Properties predicted by machine learning for known or invented materials

formula; space group; case; theory; remark; result
Sn; I41/amd; S in dilute solid solution; ML-r²SCAN; -; heat of solution from its element 0.02 eV
PbZrO3/AgNbO3 heterojunction, pseudomorphic on SrTiO3(001); -; -; an ML model of a dielectric-dependent hybrid + SOC; this method failed a lab check; electron barrier from the first layer into the second -1.13 eV